These calculated values have been blurred a little, so none is exact

theta-Al2O3, pair made of a vacant oxygen site and an interstitial hydrogen atom by approximate DFT-HSE06 -> complex binding energy (Va(O)⁰ + H(i)⁻ -> (Va(O)–H(i))⁻, energy released on pairing) -0.43 eV
monoclinic HfO2 [P21/c], C on O's site next to interstitial Cu by approximate DFT-HSE06 (remark: the host may rearrange around C_O–Cu_i(+4); a level of C_O–Cu_i may be missing) -> complex binding energy (C(O)³⁺ + Cu(i)⁺ -> (C(O)–Cu(i))⁴⁺, energy released on pairing) 0.57 eV
monoclinic Ga2O3, pair made of a lithium atom occupying a gallium lattice site and a nitrogen atom occupying an oxygen lattice site by approximate DFT-HSE06 -> complex binding energy (Li(Ga)⁰ + N(O)²⁺ -> (Li(Ga)–N(O))²⁺, energy released on pairing) 3.37 eV
Hf1 O4 Zr1 [Pc], pair made of a silicon atom occupying a hafnium lattice site and a tungsten atom occupying a hafnium lattice site, ordered alloy structure by approximate DFT-HSE06 -> complex binding energy (Si(Hf)⁰ + W(Hf)⁻ -> (Si(Hf)–W(Hf))⁻, energy released on pairing) 0.29 eV
diamond cubic Si, pair made of substitutional carbon and an interstitial chromium atom by approximate DFT-HSE06 -> complex binding energy (C(Si)⁰ + Cr(i)⁺ -> (C(Si)–Cr(i))⁺, energy released on pairing) -0.55 eV